{"compound": "tetragonal tantalum molybdenum oxide TaMoO4", "space_group": "I4_1md", "method": "ML-r2SCAN+U", "m_h* [mₑ]": 2.13}
{"compound": "amorphous Si90Ti6B4 oxide", "method": "ML-r2SCAN+rVV10", "remark": "a learned potential made the glass", "per-atom formation energy [eV per atom]": -2.98}
{"compound": "FeCo2Ni3Sn3", "space_group": "P-42m", "method": "ML-r2SCAN", "plasma frequency ω_p [eV]": 4.16}
{"compound": "orthorhombic Ba2Sb2O5", "space_group": "Pnma", "method": "ML-r2SCAN", "average linear thermal expansivity at room temperature [ppm/°C]": 15.0}